Estimates, from a fitted model

Columns: ML-estimated melting point [K]; ML-estimated thermal conductivity [W m⁻¹ K⁻¹]; ML-estimated Knoop hardness [GPa]
Ba2Fe2TeF12 957, 0.86, 2.16
F2OS [Pca21] 159, 1.45, 0.85
PrZn2 1178, 11.0, 2.66
Ga2Sb 532, 29.3, 2.18
Pt2NiSr 1606, 26.2, 4.66
CsGa2 833, 2.97, 2.15
Eu3Te4 1629, 1.00, 1.60
TeSBr4 [P-1] 403, 0.84, 0.67
Cu2CoAl [I4/mmm] 1335, 60, 4.11
BaSc2 1172, 5.2, 1.20
Bi3PS6 964, 0.75, 1.19
CaTa3.6Nb0.4O11 1950, 2.71, 9.0
ClSi4Sb12 825, 1.55, 2.39
CuGaAs2Se6 771, 1.51, 1.98
Gd26Fe8In9 1212, 2.03, 2.79
Cu2Pb [Fm-3m] 875, 42.9, 2.74
K3CeBr6 910, 0.74, 0.61
Cd(BrO3)2 617, 1.68, 2.01
Na3CoN2 951, 3.76, 2.96
Ag3SeI 936, 0.258, 0.52
FeCuSi 1241, 8.7, 6.6
YSi3 1356, 19.1, 6.2
Lu6Si4O17 2297, 4.97, 9.6